Learned estimates of DFT results for known or invented materials.

When Be₃Ta₅B₂₄C (space group P4₂/nmc, no. 137) is calculated with ML-r²SCAN, the α_V/3 at 300 K is 5.5 ppm/°C.